# Values estimated by a neural network

HfRbCsCl<sub>4</sub>F<sub>2</sub> in P-1, No. 2 by ML-r²SCAN+rVV10 -> gap to the next-higher conduction band 0.1 eV
Y<sub>4</sub>Zr<sub>4</sub>Ca in I4/mmm, No. 139 by ML-r²SCAN -> Im(ε) at 633 nm 17
CdLi<sub>2</sub>SiSe<sub>4</sub> in Pmn2<sub>1</sub>, No. 31 by ML-r²SCAN -> reflectivity below the band gap 0.14
In<sub>3</sub>NiTi<sub>5</sub> in P6<sub>3</sub>/mcm, No. 193 by ML-r²SCAN -> ε<sub>2</sub>^inter(0.5 eV) 56
amorphous Ta23Ge10Se67 by ML-r²SCAN+rVV10 (remark: a learned potential made the glass) -> average coordination number 4
Cs4Te9Pd8Se3 in P2/m, neutral Se vacancy by ML-r²SCAN -> vacancy-induced Δμ<sub>tot</sub> 0.00 μ_B
GaAs/GaAs0.5Sb0.5 on In0.3125Al0.6875As(001) by ML-HSE06 + spin-orbit coupling -> estimated bandgap of the second layer 0.8 eV
Al<sub>8</sub>In<sub>10</sub>ZnGeP<sub>20</sub> in P1, No. 1 by ML-HSE06 -> estimated band gap with SOC 2.1 eV
Tm<sub>2</sub>CAt<sub>2</sub> in P-3m1, No. 164 by ML-r²SCAN+rVV10 shifted to the HSE06 gap (remark: 4f levels left out) -> estimated blueshift of the absorption onset from the bandgap 0.83 eV
ordered Ba<sub>0.5</sub>Ca<sub>1.5</sub>Ge in Pmc2<sub>1</sub>, No. 26 by ML-r²SCAN -> estimated minimum vertical gap between the valence and conduction bands 0.5 eV
BaLi<sub>2</sub>C<sub>2</sub>O<sub>6</sub> in P-3, No. 147 by ML-r²SCAN+rVV10 shifted to the HSE06 gap -> long-wavelength Δn 0.13
PuInK<sub>2</sub>O<sub>6</sub> in Fm-3m, No. 225 by ML-r²SCAN -> stabilisation energy of the electron polaron 229 meV